Rough figures, taken from calculations and perturbed at random

formula & space group & case & theory & remark & result \\
\hline
4H-SiC & - & 1NN complex of the O-on-C substitution with substitutional P on the C site & approximate HSE06 & - & defect-pair binding energy for O_C(+2) + P_C(+1) → O_C–P_C(+3) -1.01 eV \\
HfZrO4 & Pc & Sc_Hf-Y_Hf complex, an ordered alloy & approximate HSE06 & the host may rearrange around Sc_Hf–Y_Hf(+1); the host may rearrange around Sc_Hf(+1) & energy lowering upon pairing, Sc_Hf(+1) + Y_Hf(0) → Sc_Hf–Y_Hf(+1) 0.58 eV \\
wurtzite GaN & - & single As atom replacing N immediately neighbouring interstitial F & approximate HSE06 & As_N–F_i can rearrange into a lower defect; F_i can rearrange into a lower defect & binding energy (positive if they attract) (between neutral defects) 0.26 eV \\
zinc-blende GaAs & - & Zn replacing a Ga atom paired with an As vacancy & approximate HSE06 & v_As can rearrange into a lower defect & binding energy at E_F = mid-gap 0.67 eV \\
monoclinic ZrO2 & - & La on Zr's site next to a vacancy of O & approximate HSE06 & - & stabilization energy of the pair in La_Zr(-1) + v_O(+1) → La_Zr–v_O(0) 0.81 eV \\
α-quartz SiO2 & - & C at a site normally held by O adjacent to the O vacancy & approximate HSE06 & C_O–v_O(-1) has rearranged away from the named sites & defect-pair binding energy for C_O(-1) + v_O(0) → C_O–v_O(-1) 1.89 eV \\
monoclinic HfO2 & - & substitutional Al on the Hf site and one N atom in place of a host O atom side by side & approximate HSE06 & the host may rearrange around N_O(+3) & binding energy for Al_Hf(-1) + N_O(+3) → Al_Hf–N_O(+2) 2.99 eV \\
β-Ga2O3 & C2/m & Al on Ga's site next to In on Ga's site & approximate HSE06 & - & binding energy for all-neutral constituents 0 eV \\